{"compound": "ZrCo₄Mg", "space_group": "F4̄3m, no. 216", "method": "ML-HSE06", "estimated energy gap [eV]": 0.00}
{"compound": "F solute in Ag at 550 K", "method": "ML-r2SCAN", "grain boundary segregation free energy [eV]": -0.62}
{"compound": "Na₂O(111) with a Pb(001) overlayer", "method": "ML-r2SCAN+rVV10 with HSE06 band edges", "n-type Schottky barrier height [eV]": 2.29}
{"compound": "Pd(111)/1L-TiS₃ contact", "method": "ML-r2SCAN+rVV10 with HSE06 band edges", "remark": "this method failed a lab check", "n-type Schottky barrier height [eV]": 0.33}
{"compound": "La3Ta12CoSi6Sn2", "space_group": "P-3", "method": "ML-r2SCAN", "bulk modulus [GPa]": 146}
{"compound": "Pnma TiSi(001) on Pnma SrCaSi(100)", "method": "ML-r2SCAN+rVV10 with HSE06 band edges", "remark": "this method failed a lab check", "n-type Schottky barrier height [eV]": 0.32}
{"compound": "largely disordered BeZr on amorphous Al2O3", "method": "ML-r2SCAN", "remark": "a learned potential made the glass; this method failed a lab check", "effective metal work function [eV]": 3.58}
{"compound": "Ta₃B₄/Ge(111) Schottky junction", "method": "ML-r2SCAN with HSE06 band edges", "remark": "this method failed a lab check", "n-type Schottky barrier height [eV]": 0.67}
{"compound": "SnIBr (tin(II) bromide iodide)", "space_group": "P6₃/mmc, no. 194", "method": "ML-r2SCAN+rVV10", "estimated energy gap [eV]": 2.03}
{"compound": "Sb₂O₃ (diantimony trioxide)", "space_group": "P4̄2₁c, no. 114", "system": "(001) surface", "method": "ML-r2SCAN+rVV10", "valence band maximum below the vacuum level [eV]": 5.53}
{"compound": "amorphous yttrium tellurium magnesium tantalum oxide (Te/(Y+Te+Mg+Ta) = 0.33, Mg/(Y+Te+Mg+Ta) = 0.18, Ta/(Y+Te+Mg+Ta) = 0.12)", "method": "an ML model of a learned potential", "density ρ [g/cc]": 5.22}
{"compound": "CaAuIn₄", "space_group": "Cmcm, no. 63", "method": "ML-r2SCAN", "ħω_p [eV]": 4.81}